Machine-learning estimates, not calculations

Within surrogate HSE, Cu on Ga's site next to Mg on Ga's site in zinc-blende GaAs (space group F-43m) is found to have an E_bind (Cu_Ga× + Mg_Ga′ -> (Cu_Ga–Mg_Ga)′, positive if bound) of 0.07 eV. Ga on Si's site next to Li on Si's site in α-quartz SiO2 (space group P3221) was studied in estimated HSE, where its E_bind (neutral defects, positive if bound) equals 2.25 eV. A S–F defect pair (S_O–F_i) in zircon-type HfSiO4 was studied in ML-predicted HSE, where its E_bind (Fermi level at the conduction band minimum, positive if bound) equals 0.02 eV. Within ML-predicted HSE, a K–O defect pair (K_Si–O_i) in beta-Si3N4 (space group P63/m) is found to have an E_bind (K_Si• + O_i× -> (K_Si–O_i)•, positive if bound) of 2.07 eV. Within ML-estimated HSE, a P–Co defect pair (P_Si–Co_i) in 4H-SiC (space group P63mc) is found to have an E_bind (P_Si• + Co_i•• -> (P_Si–Co_i)•••, positive if bound) of -1.14 eV. Within ML-HSE, a pair made of substitutional Sn and vanadium in an interstitial position in diamond cubic Si is found to have an E_bind (Fermi level at the valence band maximum, positive if bound) of 0.13 eV. A Ca–W defect pair (Ca_Si–W_Si) in Si2N2O (space group Cmc21) was studied in estimated HSE, where its E_bind (Ca_Si′′ + W_Si× -> (Ca_Si–W_Si)′′, positive if bound) equals 0.36 eV. Within ML-HSE, an In–Si defect pair (In_Ga–Si_N) in wurtzite GaN is found to have an E_bind (In_Ga× + Si_N• -> (In_Ga–Si_N)•, positive if bound) of 0.08 eV. A Cl–Se defect pair (Cl_O–Se_O) in wurtzite BeO (space group P63mc) was studied in ML-HSE, where its E_bind (Cl_O′ + Se_O′′ -> (Cl_O–Se_O)′′′, positive if bound) equals 0.43 eV. A Hf–vacancy defect pair (Hf_Zn–v_O) in ZnGaInO4 (space group P2/m) (atomically ordered alloy) was studied in ML-predicted HSE, where its E_bind (neutral defects, positive if bound) equals -0.2 eV. Within ML-predicted HSE, a Ga–Na defect pair (Ga_Hf–Na_i) in ordered Hf0.5Zr0.5O2 (space group Pc) (atomically ordered alloy) is found to have an E_bind (Ga_Hf× + Na_i• -> (Ga_Hf–Na_i)•, positive if bound) of 0.47 eV. A Br–Ni defect pair (Br_O–Ni_i) in monoclinic HfO2 was studied in estimated HSE, where its E_bind (Br_O× + Ni_i× -> (Br_O–Ni_i)×, positive if bound) equals 0.7 eV.